A fitted model's guesses (not calculations).

compound  space group  method  Im ε$_{inter}$ at ħω = 1 eV
monoclinic Ge$_2$SbSe$_2$  C2/m  ML-r2SCAN+rVV10  9.2